Properties predicted by machine learning for possibly hypothetical materials (not first-principles results)

- Co2RhGe2(100) (P4/mbm): ML-r²SCAN work function 4.6 eV
- Ta4Nb5Pd (P4/mmm), (101) surface: ML-r²SCAN work function 3.9 eV
- TmNb3MoS8(001) (Cmcm), from the bulk band edges: ML-r2SCAN+rVV10 (remark: 4f levels left out) ionization energy 3.0 eV
- In0.25Al0.1875Ga0.5625As/Al0.875Ga0.125As0.625Sb0.375, coherently strained to (001)-oriented GaAs: ML-HSE06 with spin–orbit coupling (remark: this method failed a lab check) hole barrier from the first layer into the second -0.2 eV
- non-crystalline HfSiZrAlOx (Hf:Si:Zr:Al = 61:22:10:7): ML-r2SCAN with HSE06's shift (remark: a learned potential made the glass; this method failed a lab check) predicted Tauc gap 5.6 eV
- Ti2Cu3 on CdS(10-10): ML-r²SCAN interface energy -0.7 J/m²
- MnTe(10-12) with a Na3P(0001) overlayer: ML-r2SCAN+rVV10 (remark: this method failed a lab check) work of separation 0.7 J/m²
- non-crystalline As–Se–S (28 at.% As, 35 at.% Se and 37 at.% S): ML-r2SCAN with HSE06's shift (remark: a learned potential made the glass; this method failed a lab check) predicted Tauc gap 1.8 eV
- Ti2Cu2Te3Se (C222_1): ML-r2SCAN+rVV10 bulk modulus 58 GPa
- In2SnSe3 (P-3m1): ML-r²SCAN formation energy -0.5 eV per atom
- Na2CrReO6(010) (P2_1/c), from the bulk band edges: ML-HSE ionization energy 6.7 eV
- Bi2CuGaO6 (P2_1/c), Ga_Bi, Δμ at the growth limit of lowest defect ΔHf: ML-r2SCAN with HSE06 band edges (remark: further charges may be stable) formation energy with Fermi level in mid gap 1.9 eV
- YGa2Ni25Pt5 (Cmcm): ML-r²SCAN plasma frequency 3.5 eV
- BaLa2ZnO5 (I4/mcm), N_O: ML-HSE (remark: further charges may be stable) transition level above valence band (0/-1) 1.7 eV
- TeSi3 (Cmcm): ML-r²SCAN shear modulus 28 GPa
- non-crystalline Si–S (45 at.% Si and 55 at.% S): ML-r2SCAN+rVV10 (remark: a learned potential made the glass) Young's modulus 23 GPa